Crystal, Functional, d_min (film–substrate) [Å]
"monoclinic zinc metavanadate (201) on tetragonal magnesium antimonate (001), lattice match 3", ML-r2SCAN+rVV10, 1.83
monoclinic lanthanum tantalate (100) on trigonal silicon nitride (10-10), ML-r2SCAN+rVV10, 1.62
cubic HoMg (110) on cubic calcium oxide (100), ML-r2SCAN+rVV10, 2.20
cubic cesium tellurium chloride (100) on orthorhombic distrontium germanide (001), ML-r2SCAN+rVV10, 2.86
"hexagonal dysprosium (10-10) on tetragonal Zr5Te4 (110), lattice match 3", ML-r2SCAN+rVV10, 2.95
cubic silver (111) on cubic aluminum phosphide (110), ML-r2SCAN+rVV10, 2.51
Pm-3m CoGa(110) on P4mm BaTiO3(100), ML-r2SCAN+rVV10, 1.96
P63/mmc GaS(0001) on Fm-3m Al(111), ML-r2SCAN+rVV10, 3.33
tetragonal trinickel phosphide (110) on orthorhombic AlInN2 (100) [wurtzite (11-20)], ML-r2SCAN+rVV10, 1.84
cubic aluminum (110) on orthorhombic zinc orthostannate (101) [spinel (111)], ML-r2SCAN+rVV10, 1.79
P63/mmc Mg(0001) on Fm-3m KCl(100), ML-r2SCAN+rVV10, 2.86
C2/m As2Te3(001) on P-4m2 InGaP2(100) [zincblende (110)], ML-r2SCAN+rVV10, 2.42
Fm-3m Ar(111) on I41/a SrZnF4(112), ML-r2SCAN+rVV10, 3.22
"orthorhombic zirconium pentatelluride (010) on rhombohedral RbSmS2 (10-11), lattice match 2", ML-r2SCAN+rVV10, 3.30
C2/m As2Te3(100) on P63/mmc TlInS2(0001), ML-r2SCAN+rVV10, 3.43
cubic lithium orthoniobate (100) on orthorhombic Y3GaO6 (110), ML-r2SCAN+rVV10, 1.97